Mg2GaAsN4 (space group Pmn2_1) / ML-r²SCAN / estimated band gap 2.5 eV
88.3HfO2·6.1TeO2·4.1SiO2·1.5Ta2O5 glass / ML-r2SCAN with HSE06's shift (remark: a learned potential made the glass; this method failed a lab check) / estimated Tauc gap 4.8 eV
Y6Pt2Sn (space group Immm), Y and Sn on each other's sites, charge: 0 / ML-r²SCAN / energy to exchange two nearby atoms 2.1 eV
Ba4Pd3Au (space group Pmm2) / ML-r²SCAN / estimated band gap 0.0 eV